README: all listed values are machine-learned estimates of what the stated method would give and should not be cited as calculations or measurements. Some random noise has been added.

Going by estimated r2SCAN+rVV10, the work of separation (relaxed separated slabs minus the joined interface, per unit area, with the impurity on its preferred side) for Ca(001) deposited over 3.2e14 atoms/cm² of Cl on aluminium diboride-type ScB2(10-11) (remark: this method has passed no lab check, and failed one on pairs that react) should be about 1.6 J/m².
The estimated r2SCAN+rVV10 number for the separation energy per unit area (after relaxation, impurity kept on the side that minimizes the energy) of the Sr(111)/TiAl-ended antiperovskite-type Ti3AlC(001) interface after the addition of a sheet density of 5.1e14 P atoms per cm² (remark: this method has passed no lab check, and failed one on pairs that react) is 1.1 J/m².
For the film-substrate work of separation (including relaxation, with the impurity remaining on the surface where it is more stable) for W(110) in contact with Al2SiO5(001) (andalusite structure) across an interface containing an amount of S equivalent to 2/3 ML (remark: this method failed a lab check: a work of adhesion's change between two substrates), the estimated r2SCAN+rVV10 value is 0.4 J/m2.
In the case of a layer of CoAl(110) on a substrate of Co-ended FeSi-type CoSi(111) with H at a dose of 1.3e15 cm^-2 sandwiched between them (remark: not checked against measurements), the interfacial work of separation (both surfaces relaxed, impurity retained by the one that binds it more strongly) from estimated r2SCAN is 0.9 J/m².
Modelling B-ended W2B(001) (CuAl2 structure) covered first with O at 3.2 atoms per nm² and then with Zn(0001) (remark: not checked against measurements) with estimated r2SCAN, one finds that the relaxed separation work (lower of the values for leaving the impurity on the film or on the substrate) is about 1.2 J/m2.
Result for the TiN(001)/HfSi(111) (FeB structure) interface after the addition of 12.4 atoms/nm² of B (remark: not checked against measurements), estimated r2SCAN level, relaxed film-substrate work of separation: 1.13 J/m2.
